Machine-learned estimates follow: all values approximate what the named method would give, and none is a calculation or measurement. Some random noise has been added.

Method: ML-predicted r2SCAN; property: interface segregation energy (lowest-energy interface site minus semiconductor bulk site); structure: the Ta_i defect sitting between the VGe2 film and the SiGe(001) surface (remark: an idealized interface); value: -2.7 eV.
The ML-predicted HSE06 pairwise binding energy for the first-neighbour pair formed by one Y atom in place of a host Ge atom and an extra Al atom between lattice sites in SiGe, ordered as zinc blende (the real alloy is random) (remark: all defects neutral) is 2.36 eV.
ML-predicted HSE06 | a pair of adjacent defects in rutile GeO2 comprising one Pd atom in an interstitial position and an interstitial Fe atom | binding energy (cost of moving the two defects far apart, all species neutral) | about 0.78 eV
In the case of a vacancy whose nearest neighbours include one Bi and two Ge in Si (Fd-3m), the full dissociation energy (cost of separating the cluster into a vacancy and individual dopants, all neutral) from ML-predicted HSE06 is about 3.1 eV.
The ML-predicted r2SCAN number for the relaxed interfacial work of separation of the W(110)/rhombohedral trifluoride-type AlF3(01-12) boundary decorated with N at an areal density of 2.8 nm^-2 (remark: not checked against measurements) is 0.59 J/m².
The ML-predicted r2SCAN segregation energy (energy change on moving the dopant from inside the semiconductor to its most stable interface site) for the VGe2/Si(111) interface with Mg at a site normally held by Si (remark: an idealized interface) is about -2.9 eV.
The ML-predicted r2SCAN data give the segregation energy (minimum dopant energy over interface sites minus its energy within the semiconductor) for an interface between TiSb and Si(001) containing Mg on a host lattice site (remark: an idealized interface) as -2.3 eV.
For the Be-on-Si substitution immediately neighbouring one Cd atom in place of a host Si atom in SiGe, ordered as zinc blende (the real alloy is random), ML-predicted HSE06 gives the binding energy (drop in energy from two distant neutral defects to one neutral pair) as about 0.7 eV.
